Estimates, from a fitted model

# ML-estimated electron effective mass [m_e]; ML-estimated volume per atom [Å³/atom]; ML-estimated thermal conductivity λ [W/(m K)]; ML-estimated shear modulus [GPa]
Gd2Ge0.2Si1.8O7 (P-1, no. 2) = 18 12.1 2.39 61
La2CdSe4 = 0.34 28 1.25 22.3
CdIn1.96Sc0.04S4 = 0.17 23 2.86 23.3
YGeSb3O9 = 1.2 14.7 2.17 40.7